Estimates for ideal, clean interfaces

* SrCaSi(001) (Pnma) covered by ZrIr3(111) (Pm-3m): estimated r²SCAN+rVV10 (remark: this method failed a lab check: work of separation) work of separation 2.61 J m⁻²
* K2PtCl4(001) (P4/mmm) covered by Cs2PbCl6(100) (Fm-3m): estimated r²SCAN+rVV10 work of separation 0.48 J m⁻²
* NbAs(001) (I4_1md) covered by Cu6Sn5(100) (C2/c): estimated r²SCAN+rVV10 work of separation 3.12 J m⁻²
* PbSb2O6(10-12) (P-31m) covered by BiGaO3(001) (Pcca): estimated r²SCAN+rVV10 work of separation 1.27 J m⁻²
* Fm-3m Pt(100) on I4/mcm Ba3TiS5(001): estimated r²SCAN+rVV10 (remark: this method failed a lab check: work of separation) work of separation 1.73 J m⁻²
* Rb2Se(110) (Fm-3m) covered by TiTe2(0001) (P-3m1): estimated r²SCAN+rVV10 (remark: this method failed a lab check: work of separation) work of separation 0.3 J m⁻²
* LiZnN(110) (F-43m) covered by PdGa(110) (P2_13): estimated r²SCAN+rVV10 (remark: this method failed a lab check: work of separation) work of separation 2.03 J m⁻²
* SrCN2(01-12) (R-3m) covered by TiRu(100) (Pm-3m): estimated r²SCAN+rVV10 (remark: this method failed a lab check: work of separation) work of separation 1.23 J m⁻²
* CuGaSe2(101) (I-42d) covered by TaB2(0001) (P6/mmm): estimated r²SCAN+rVV10 (remark: this method failed a lab check: work of separation) work of separation 2.84 J m⁻²
* P-6m2 MoC(11-20) on R-3c GaF3(0001): estimated r²SCAN+rVV10 (remark: this method failed a lab check: work of separation) work of separation 2.27 J m⁻²
* YOF(01-12) (R-3m) covered by LaTe(100) (Fm-3m): estimated r²SCAN+rVV10 (remark: this method failed a lab check: work of separation) work of separation 0.81 J m⁻²
* I41/amd Mo2N(101) on R-3c InF3(10-14): estimated r²SCAN+rVV10 (remark: this method failed a lab check: work of separation) work of separation 2.38 J m⁻²
* C2/m TaAs2(20-1) on R-3m NaHF2(01-12): estimated r²SCAN+rVV10 (remark: this method failed a lab check: work of separation) work of separation 0.38 J m⁻²
* Fm-3m TiN(100) on P6222 NbGe2(10-10): estimated r²SCAN+rVV10 work of separation 1.8 J m⁻²
* Pm-3m YZn(110) on Pm-3m YbHg(110): estimated r²SCAN+rVV10 work of separation 2.33 J m⁻²
* P6/mmm HfB2(10-11) on P63/mmc Zr3Al3C5(0001): estimated r²SCAN+rVV10 work of separation 2.93 J m⁻²
* HgCdO2(100) (C2/m) covered by NbTe4(100) (P4/mcc): estimated r²SCAN+rVV10 (remark: this method failed a lab check: work of separation) work of separation 0.52 J m⁻²
* VRh3(110) (Pm-3m) covered by MnAl(201) (P4/mmm): estimated r²SCAN+rVV10 work of separation 4.82 J m⁻²
* SrAg5(0001) (P6/mmm) covered by Ti3Ge(101) (I-4): estimated r²SCAN+rVV10 work of separation 2.33 J m⁻²
* CuAu(101) on VC(110) (rock salt structure): estimated r²SCAN+rVV10 (remark: this method has passed no lab check, and failed one on pairs that react) work of separation 3.14 J m⁻²
* Pm-3m ScPd3(100) on Fd-3m LaRu2(100): estimated r²SCAN+rVV10 work of separation 3.36 J m⁻²
* Ti9Se2(010) (Pbam) covered by In(101) (I4/mmm): estimated r²SCAN+rVV10 work of separation 1.65 J m⁻²
* BaF2(111) (Fm-3m) covered by BiTi8O7(010) (Cmmm): estimated r²SCAN+rVV10 (remark: this method failed a lab check: work of separation) work of separation 0.87 J m⁻²
* Bi2MgO6(110) (P4_2/mnm) covered by Ni3S2(01-12) (R32): estimated r²SCAN+rVV10 (remark: this method failed a lab check: work of separation) work of separation 3.05 J m⁻²